Compound; Space group; Functional; Intrinsic resistivity at 300 K [μΩ·cm]
Ti2SiC; P63/mmc; ML-r²SCAN; 16
Y₄TeSeS₂; #10; ML-PBEsol with spin–orbit coupling; 51
YZn₃Co₂; #191; ML-GGA-PBEsol; 42
PdGeSi₃; #107; ML-r²SCAN; 21
Sr₂Yb₃Ga₅C₁₅; #69; ML-r²SCAN; 32
Zr₂HfBeB₅; #156; ML-GGA-PBEsol; 8
Ni₃PtGa₄; #146; ML-r²SCAN; 24
Sc₅HfP₆; #12; ML-PBEsol with spin–orbit coupling; 14
LaSc3BiAs3Se4; I4/mmm; ML-PBEsol with spin–orbit coupling; 26
Ba₃Pd₂Zn₂; #71; ML-r²SCAN; 55
Ca2Sc3As6S; R3; ML-r²SCAN; 45
PuS₅; #63; ML-GGA-PBEsol; 90
Ti₉Ir₂PtN₃; #38; ML-r²SCAN; 64
Ti2WC; P63/mmc; ML-r²SCAN; 28
Sc₄Al₂N; #65; ML-r²SCAN; 54
Sc₂SbS; #129; ML-GGA-PBEsol; 30
Mg₄Zn₁₀Fe₂As₃P₆Au₅; #5; ML-GGA-PBEsol; 102
SnNbSe₄; #65; ML-r²SCAN; 94
TiTaC₂; #166; ML-GGA-PBEsol; 13
CaHg₃BiAu₃; #162; ML-r²SCAN; 38
SmLuNi₂B₂C₂; #6; ML-r²SCAN; 29
La₇Co₃; #166; ML-r²SCAN; 158
HfZrZn₆; #187; ML-r²SCAN; 33
Ca₃Ga₂Si₂; #71; ML-r²SCAN; 49